Surrogate-model predictions

Compound, System, Functional, Energy released by the reaction Ba_Hf(-2) + P_Hf(-1) → Ba_Hf–P_Hf(-3) [eV]
monoclinic HfO2, Ba_Hf-P_Hf complex, ML-estimated HSE06, 0.54